Predictions of a model fitted to DFT for real and hypothetical materials (not first-principles results).

NiB on O-terminated diamond(001) was studied in ML-r²SCAN with HSE06 band edges (remark: this method failed a lab check), where its hole barrier equals 2.21 eV.